A fitted model's guesses for possibly hypothetical materials (not first-principles results).

Calculations on amorphous Ga37Sb6Se32Te25 with ML-r2SCAN with HSE06's shift (remark: a learned potential made the glass; this method failed a lab check) yield a predicted Tauc bandgap Eg of 1.2 eV.
With ML-DFT-r2SCAN, we obtain for KInBiSb2P (space group Pnma) a direction-averaged phonon thermal conductivity of the isotopically pure crystal at 300 K from the Boltzmann transport equation with r2SCAN of 1.4 W/mK.
With ML-r2SCAN+rVV10, we obtain for single-layer GeS in contact with TiN (110) an unrelaxed separation energy per unit area of 3.4 J/m².
With ML-r2SCAN+rVV10, we obtain for MnCr2Se3S (space group Cm) a static dielectric constant of 16.
With ML-r2SCAN+rVV10, we obtain for the (211) face of Zr3WO (space group Pm-3m) a surface energy γ of 2.2 J/m².
With ML-PBE0, we obtain for YMoIn4 (space group Cm) a predicted band gap of 0.1 eV.
Calculations on Ba8Sr8Ti15GeO48 (space group I4mm) with ML-DFT-r2SCAN yield an optical dielectric constant of 5.3.
With ML-r2SCAN+rVV10, we obtain for bilayer CaMgP2Te6 (remark: this method failed a lab check) a separation energy per unit area of 0.25 J/m².
Calculations on the junction between In0.1875Ga0.8125P and Al0.4375Ga0.5625As, coherently strained to (110)-oriented Ge with ML-HSE06 with spin–orbit coupling (remark: this method failed a lab check) yield a valence band offset (first layer relative to the second layer) of -0.2 eV.
Calculations on bilayer Pb5S2I6 with ML-r2SCAN+rVV10 (remark: this method failed a lab check) yield a separation energy per unit area of 0.22 J/m².
Calculations on α-Zr5Si4 with ML-r2SCAN, quasi-harmonic to first order yield a r2SCAN-calculated average linear thermal expansivity at T = 300 K of 8 ×10⁻⁶ K⁻¹.
Calculations on Ga3AsTe3 (space group R3m) with ML-DFT-r2SCAN (remark: without LO-TO splitting) yield a top zone-centre optical mode of 255 cm^-1.
With ML-DFT-r2SCAN, we obtain for the (111) face of SiAl3 (space group Pm-3m) a work function Φ of 4.1 eV.
With ML-r2SCAN with HSE06 band edges, we obtain for ZnTe (001) contacted by YPd3 (remark: this method failed a lab check) an electron barrier height of 1.0 eV.
With ML-r2SCAN+rVV10, we obtain for Cd (10-10) with a Cu (110) overlayer, fit 4 (remark: this method failed a lab check) a work of separation per unit area of 2.3 J/m².
Calculations on LiLuO2 (space group R-3m) with ML-DFT-r2SCAN yield an effective mass of holes of 1.7 mₑ.